compound	method	remark	density [g/cm³]
amorphous silicon-arsenic-selenium (29 at.% Si, 5 at.% As and 66 at.% Se)	ML-r2SCAN+rVV10	a learned potential made the glass	3.36
a-Al-Si-Hf-Zr-O (cation ratio Al:Si:Hf:Zr = 39:29:22:10)	ML-r2SCAN+rVV10	a learned potential made the glass	4.65
a-Sr-Hf-O (cation ratio Sr:Hf = 68:32)	ML-r2SCAN+rVV10	a learned potential made the glass	5.89
amorphous Al40Zr35La25 oxide	ML-r2SCAN+rVV10	a learned potential made the glass	4.95
a-Zn-Ga-In-Sn-O (cation ratio Zn:Ga:In:Sn = 34:24:23:19)	ML-r2SCAN+rVV10	a learned potential made the glass	6.10
a-Al₁₉.₈Hf₁₃.₁Ba₆.₇O₅₅.₅N₄.₈	ML-r2SCAN+rVV10	a learned potential made the glass	5.80
amorphous Sb31Ge19Se50	ML-r2SCAN+rVV10	a learned potential made the glass	5.10
a-Al-Ti-Zr-Hf-O (cation ratio Al:Ti:Zr:Hf = 38:27:25:10)	ML-r2SCAN+rVV10	a learned potential made the glass	4.80